Estimates, from a fitted model

For each compound: ML-estimated melting point [kelvin]; ML-estimated atomic volume [Å³]; ML-estimated compression modulus [GPa]
zirconium gold bromide (Zr0.79Au0.21Br3.1) 680 31.9 11.3
Ni3Ge0.14Si0.86 1500 10.90 207
Ge2Os 1600 15.52 193
RuAs3 1400 18.08 134
sodium ytterbium bromide (Na3YbBr6) 880 30.5 17.4
Y-Cu compound YCu3 (Pm-3m) 1200 16.29 89
Al2SnH2O6 1500 9.14 127
ScCBr7 440 32.4 9.0
thallium tin iodide (TlSnI3) 580 40.0 16.8
scandium bismuth bromide (Sc2BiBr9) 750 32.4 14.9
rubidium strontium fluoride (RbSrF3) 1400 20.1 42.7
AsI3O 440 33.9 11.4
copper cobalt yttrium selenide (Cu2CoYSe4) 1200 21.2 57
titanium vanadium tin oxide (Ti3V2Sn4O15) 1400 12.79 75
Ge0.92Se0.08 860 21.6 60
gadolinium neodymium cobalt oxide (Gd2.9Nd0.1Co5O12) 1900 11.11 177
beryllium copper telluride (Be3CuTe4) 1500 22.5 61
AgAlGeSe4 1000 24.6 38.1
Ca3Y6Mn2Si6Ge2 1800 22.0 78
nickel tungsten molybdenum oxide (NiWMoO6) 1700 10.74 183
SmGaO3 (Pnma) 2000 11.32 185
copper sulfide (Cu3S4) 870 17.26 65
indium zinc oxide (In2ZnO4) 2100 12.57 168
Cl6Cs3Tl 730 34.7 12.4
SiPtAu 1200 15.43 182
Rb3MnV3As2O15 1100 15.73 50.0
potassium technetium telluride (KTcTe4) (I41/a) 870 34.2 17.8
Rb2Sc2As2O7 1300 16.29 56
Hf2AgSbSe6 1300 24.8 43.3
Ge2ErIr2 2000 17.18 166
La7Ni2Ir11 1900 18.90 153
RbIF4 540 19.61 16.6